{"compound": "NiMoF8", "space_group": "Cmcm", "method": "ML-r²SCAN+U+rVV10", "saturation magnetization [T]": 0.000}
{"compound": "Bi3F2GaO4Y2", "space_group": "Cm", "method": "ML-r²SCAN", "ρ [g/cc]": 7.36}